# Properties predicted by machine learning for known or invented materials (not calculations)

Task: estimate the ML-r2SCAN+rVV10, quasi-harmonic to first order result for monoclinic PoOPaH (space group C2/m).
Answer: α_V/3 at 300 K (r2SCAN) 12.3 ×10⁻⁶ K⁻¹

Q: What does ML-r2SCAN give for beta′-Mg₉Si₅?
A: The direction-averaged coefficient of linear thermal expansion (CLTE) at 300 K is 15.2 ×10⁻⁶ K⁻¹.

Q: What does ML-r2SCAN, quasi-harmonic to first order give for MgPd2 (space group Pnma)?
A: The α_V/3 at 300 K (r2SCAN) is 13.8 ×10⁻⁶ K⁻¹.

Task: estimate the ML-r2SCAN result for orthorhombic InCd₂LiS₄ (space group Pmn2₁).
Answer: direction-averaged coefficient of linear thermal expansion (CLTE) at 300 K 6.6 ×10⁻⁶ K⁻¹

Task: estimate the ML-r2SCAN+rVV10, quasi-harmonic to first order result for monoclinic NbBaCsS₄ (space group P2₁/m).
Answer: α_V/3 at 300 K (r2SCAN) 22.8 ×10⁻⁶ K⁻¹

Q: What does ML-r2SCAN, quasi-harmonic to first order give for L21 FeCo₂Si?
A: The α_V/3 at 300 K (r2SCAN) is 7.9 ×10⁻⁶ K⁻¹.

Q: What does ML-r2SCAN, quasi-harmonic to first order give for FeRh2Sn3 (space group P42/mmc)?
A: The α_V/3 at 300 K (r2SCAN) is 12.9 ×10⁻⁶ K⁻¹.

Task: estimate the ML-r2SCAN+rVV10 result for orthorhombic GdCeYbS₄ (space group Pmn2₁).
Answer: direction-averaged coefficient of linear thermal expansion (CLTE) at 300 K 11.5 ×10⁻⁶ K⁻¹

Task: estimate the ML-r2SCAN result for orthorhombic Be₉C₃N₂ (space group Immm).
Answer: direction-averaged coefficient of linear thermal expansion (CLTE) at 300 K 8.2 ×10⁻⁶ K⁻¹

Task: estimate the ML-r2SCAN, quasi-harmonic to first order result for rhombohedral ordered Sr₀.₂₅Ba₀.₇₅O (space group R3̄m).
Answer: α_V/3 at 300 K (r2SCAN) 15.1 ×10⁻⁶ K⁻¹

Task: estimate the ML-r2SCAN result for BaSi2 (space group P4332).
Answer: direction-averaged coefficient of linear thermal expansion (CLTE) at 300 K 12.2 ×10⁻⁶ K⁻¹

Q: What does ML-r2SCAN give for trigonal Be₂Al (space group P3̄)?
A: The direction-averaged coefficient of linear thermal expansion (CLTE) at 300 K is 14.0 ×10⁻⁶ K⁻¹.

Task: estimate the ML-r2SCAN, quasi-harmonic to first order result for hexagonal Zr₄C₂SbP (space group P6̄m2).
Answer: α_V/3 at 300 K (r2SCAN) 7.5 ×10⁻⁶ K⁻¹

Q: What does ML-r2SCAN, quasi-harmonic to first order give for orthorhombic SnPbCu₆ (space group Pmm2)?
A: The α_V/3 at 300 K (r2SCAN) is 20.4 ×10⁻⁶ K⁻¹.

Q: What does ML-r2SCAN give for monoclinic BiPuNd₂O₈ (space group C2/c)?
A: The direction-averaged coefficient of linear thermal expansion (CLTE) at 300 K is 8.6 ×10⁻⁶ K⁻¹.

Task: estimate the ML-r2SCAN+rVV10 result for orthorhombic Ca₃Si₄P₆ (space group Cmc2₁).
Answer: direction-averaged coefficient of linear thermal expansion (CLTE) at 300 K 9.4 ×10⁻⁶ K⁻¹